Estimates, from a fitted model

For each compound: ML-estimated highest phonon frequency [meV]; ML-estimated T_m [K]; ML-estimated Debye temperature [K]; ML-estimated shear modulus [GPa]
NaSiYb | 34.5 1200 230 22.3
HoEu2SbO6 | 80.3 1900 340 54
FeCa2SbO6 | 91.7 1900 560 85
LiBr0.18I0.82 | 22.2 760 200 12.1
CeS0.04Te1.91 | 21.7 1700 200 28.2
WTa3O12 | 127 1800 390 75
AgTiTe2ICl3 | 44.0 720 150 9.9
ZnCd2O3 | 62.5 1600 330 37.1
Fe2MnS4 | 46.8 1200 330 29.1
AuNiI5 | 26.5 610 120 8.4
Re2CdBr | 31.7 1300 170 28.9
RbGeN3O6 | 186 620 280 15.1
CaSrN2O5 | 166 1000 320 18.8
Sn4Gd5 | 21.5 1700 210 33.9
Tl2FeS4 | 51.6 800 160 10.2
RbAl0.8Fe0.2SiO4 | 135 1500 430 32.9
Ni2CaP2O8 | 143 1600 560 56
CaLi2O2 [P-3m1] | 66.1 1800 710 66
NdDyScVO7 | 109 1900 430 58
GeRbTeSe2 | 37.1 800 140 8.7
W2Al4Pr | 48.0 1900 380 77
GeBBrO3 | 158 920 320 22.7
AgReTe4 [I41/a] | 26.2 1000 160 19.3
VCoKO4 | 112 1300 360 24.7